Crystal; Symmetry; System; Method; Remark; Result
hexagonal boron nitride (0001) with a tetragonal Sr2ZnN2(001) overlayer; -; -; ML-r2SCAN+rVV10 with HSE06 band edges; -; ΔEv (Sr2ZnN2 relative to BN) 4.24 eV
Zr3Cu5; P21; (111) surface; ML-r2SCAN+rVV10; -; E_surf 2.05 J/m2
cubic rubidium scandium indium fluoride (Rb2ScInF6); Fm-3m; (110)-oriented surface; ML-r2SCAN; -; r2SCAN-calculated hydrogen adsorption energy ΔE_H 0.95 eV
cubic lanthanum oxide (La2O3); Ia-3; aluminum at the lanthanum position; ML-PBE0; further charges may be stable; (0/1−) thermodynamic transition level above the valence band edge 4.95 eV